Ba2Cu(AsO4)2 in C2/m, No. 12 by ML-DFT (r2SCAN) (remark: without LO-TO splitting) => ω_max(Γ) 883 cm⁻¹